# Neural-network predictions for possibly hypothetical materials (not first-principles results)

1. monolayer HfSe2 on VTe2: ML-r²SCAN+rVV10 with HSE06 band edges (remark: this method failed a lab check) electron barrier 0.27 eV
2. SbF₅ in I4/m, neutral F monovacancy (V_F), F-rich: ML-r²SCAN+rVV10 formation energy 3.57 eV
3. amorphous Sn84In16 oxide: ML-r2SCAN meta-GGA (remark: a learned potential made the glass) static dielectric constant 14.9
4. LaIn₂N₃ (lanthanum indium nitride) in Cmc2₁: ML-r2SCAN meta-GGA shear modulus 35.7 GPa
5. Al₀.₁₈₇₅Ga₀.₈₁₂₅As₀.₃₇₅Sb₀.₆₂₅/In₀.₁₈₇₅Al₀.₇₅Ga₀.₀₆₂₅As₀.₁₈₇₅Sb₀.₈₁₂₅ heterostructure, pseudomorphic on Al₀.₆₂₅Ga₀.₃₇₅Sb(001): ML-HSE06 with spin–orbit coupling (remark: this method failed a lab check) hole barrier from the first layer into the second 0.29 eV
6. a-AlGeTeSe (atomic ratio Al:Ge:Te:Se = 16:4:49:31): ML-r²SCAN+rVV10 (remark: a learned potential made the glass) Young's modulus 21.2 GPa
7. PbSnTe₂ (lead tin telluride) in P4/mmm, H interstitial (Hᵢ): an ML model of the study of a defect (r²SCAN+rVV10, against HSE06's band edges) (remark: further charges may be stable) defect's formation energy in mid-gap, under the growth that favours it 1.61 eV
8. Hf(101̄0) (P6₃/mmc) on V₂O₅(001) (P2₁/m): ML-r²SCAN+rVV10 with HSE06 band edges (remark: this method failed a lab check) electron barrier 0.15 eV
9. Y₆Ge₂BiTi₃ in C2/m: ML-r²SCAN+rVV10 bulk modulus 69 GPa
10. amorphous Sb40Te39S21: ML-r²SCAN+rVV10 (remark: a learned potential made the glass) density 5.34 g/cm³
11. Na₂Hf₄O₉ (sodium hafnium oxide) in P1̄: ML-r²SCAN+rVV10 shear modulus 61 GPa
12. Sn in I4₁/amd, dilute Y impurity: ML-r2SCAN meta-GGA heat of solution from its element -1.18 eV